Estimates from a network trained on simulations for real and hypothetical materials

Calculations on the β-(Al0.25Ga0.75)2O3/β-(Al0.625Ga0.375)2O3 heterojunction grown on β-Ga2O3(001) with an ML model of a dielectric-dependent hybrid + spin-orbit coupling (remark: this method failed a lab check) yield an electron barrier from the first layer into the second of 0.72 eV.
Calculations on the Ba0.5Pb0.5HfO3/PbSnO3 heterojunction grown on BaSn0.5Ge0.5O3(001) with an ML model of a dielectric-dependent hybrid + spin-orbit coupling (remark: this method failed a lab check) yield an electron barrier from the first layer into the second of -1.04 eV.
With an ML model of a dielectric-dependent hybrid + spin-orbit coupling, we obtain for the YScO3/KNb0.5Sb0.5O3 heterojunction grown on BaTiO3(001) (remark: this method failed a lab check) an electron barrier from the first layer into the second of -2.36 eV.
Calculations on the KTa0.75Nb0.25O3/SrZr0.25Ti0.75O3 heterojunction grown on BaZr0.75Hf0.25O3(001) with an ML model of a dielectric-dependent hybrid + spin-orbit coupling (remark: this method failed a lab check) yield an electron barrier from the first layer into the second of 0.21 eV.
With an ML model of a dielectric-dependent hybrid + spin-orbit coupling, we obtain for the β-AlGaO3/β-Ga2O3 heterojunction grown on β-Al0.25In0.25Ga1.5O3(010) (remark: this method failed a lab check) an electron barrier from the first layer into the second of -1.05 eV.
With an ML model of a dielectric-dependent hybrid + spin-orbit coupling, we obtain for the β-Ga2O3/β-(Al0.125Ga0.875)2O3 heterojunction grown on β-AlIn0.25Ga0.75O3(−201) (remark: this method failed a lab check) an electron barrier from the first layer into the second of 0.18 eV.
With an ML model of a dielectric-dependent hybrid + spin-orbit coupling, we obtain for the La0.5Y0.5ScO3/Sr0.5Pb0.5TiO3 heterojunction grown on Ba0.5Sr0.5ZrO3(001) (remark: this method failed a lab check) an electron barrier from the first layer into the second of -2.58 eV.
Calculations on the β-(Al0.75Ga0.25)2O3/β-AlGaO3 heterojunction grown on β-Al0.75Ga1.25O3(−201) with an ML model of a dielectric-dependent hybrid + spin-orbit coupling (remark: this method failed a lab check) yield an electron barrier from the first layer into the second of -0.39 eV.
Calculations on the KTa0.5Sb0.5O3/SrHfO3 heterojunction grown on BaSnO3(001) with an ML model of a dielectric-dependent hybrid + spin-orbit coupling (remark: this method failed a lab check) yield an electron barrier from the first layer into the second of 1.93 eV.
With an ML model of a dielectric-dependent hybrid + spin-orbit coupling, we obtain for the K0.5Ag0.5TaO3/Ba0.5Sr0.5Hf0.75Ti0.25O3 heterojunction grown on Ba0.5Sr0.5Hf0.75Ti0.25O3(001) (remark: this method failed a lab check) an electron barrier from the first layer into the second of 0.70 eV.
With an ML model of a dielectric-dependent hybrid + spin-orbit coupling, we obtain for the AgSbO3/AgNbO3 heterojunction grown on AgNbO3(001) (remark: this method failed a lab check) an electron barrier from the first layer into the second of 1.41 eV.
With an ML model of a dielectric-dependent hybrid + spin-orbit coupling, we obtain for KTaO3/SrTi0.25Ge0.75O3 on SrSnO3(001) (remark: this method failed a lab check) an electron barrier from the first layer into the second of 0.20 eV.